Approximate values from a learned model for possibly hypothetical materials (not calculations):

ML-r²SCAN run on monoclinic MgSc3In4SiN9 in Pc finished: predicted energy gap = 1.89 eV